formula & symmetry & functional & result \\
\hline
LaFe2P2 & P4/nmm & ML-r2SCAN, quasi-harmonic to first order & direction-averaged linear expansion coefficient αL(300 K) computed with the r2SCAN functional 12.7 ppm/°C \\
orthorhombic KB3Se5 & Pna2_1 & ML-r2SCAN+rVV10, quasi-harmonic to first order & direction-averaged linear expansion coefficient αL(300 K) computed with the r2SCAN functional 17.6 ppm/°C \\
LiSn2As3 & Cc & ML-r2SCAN+rVV10 & average linear thermal expansion coefficient at room temperature 6.8 ppm/°C \\
CuInZrSe2S & Pnma & ML-r2SCAN+rVV10, quasi-harmonic to first order & direction-averaged linear expansion coefficient αL(300 K) computed with the r2SCAN functional 18.2 ppm/°C \\